Estimated by a model fitted to DFT

1. I4/mmm NbPd3(112)/Pnma platinum monogermanide (001): ML-predicted r²SCAN+rVV10 ideal work of separation (W_sep) 2.94 J m⁻²
2. Fm-3m Co2MnGa(110)/I41/amd tin(101): ML-predicted r²SCAN+rVV10 ideal work of separation (W_sep) 2.33 J m⁻²
3. Im-3m sodium(111)/P41212 silica(101): ML-predicted r²SCAN+rVV10 (remark: this method failed a lab check: work of separation) ideal work of separation (W_sep) 2.6 J m⁻²
4. calcium(111)/zirconium nitride (001) (rock salt type) stack: ML-predicted r²SCAN+rVV10 (remark: this method has passed no lab check, and failed one on pairs that react) separation work 1.37 J m⁻²